These calculated values have been blurred a little, so none is exact

compound & symmetry & system & method & remark & result \\
\hline
o-HfO2 & Pca21 & nearest-neighbour configuration of the C_O substitutional defect and the Mg_Hf substitutional defect & approximate HSE06 & - & fixed-charge binding energy (q = -1) 1.16 eV \\
4H-SiC & P63mc & As_Si-Sc_Si pair & approximate HSE06 & - & binding energy (positive if they attract) (As_Si(+1) + Sc_Si(0) → As_Si–Sc_Si(+1)) 0.37 eV \\
monoclinic ZrO2 & - & Al_Zr-Mg_Zr pair & approximate HSE06 & the host may rearrange around Al_Zr–Mg_Zr(+2); the host may rearrange around Al_Zr(+1); the host may rearrange around Mg_Zr(+1) & binding energy (attraction positive) for Al_Zr(+1) + Mg_Zr(+1) → Al_Zr–Mg_Zr(+2) 0.7 eV \\
wurtzite GaN & - & aluminum on the gallium site next to a lithium interstitial & approximate HSE06 & - & energy released by the reaction Al_Ga(0) + Li_i(+1) → Al_Ga–Li_i(+1) 0.22 eV \\
θ-Al2O3 & C2/m & F substituting for O paired with Hf on the Al site & approximate HSE06 & - & binding energy (positive if they attract) (F_O(+1) + Hf_Al(+1) → F_O–Hf_Al(+2)) -0.85 eV \\
silicon & - & Sn at a site normally held by Si in the first coordination shell of the Ni interstitial & approximate HSE06 & Sn_Si–Ni_i(0) is lower with its parts further apart & pair binding energy at total charge 0 -0.23 eV \\
bixbyite In2O3 & - & complex of N replacing an O atom and Si substituting for In & approximate HSE06 & - & binding energy (positive if they attract) (between neutral defects) 1.22 eV \\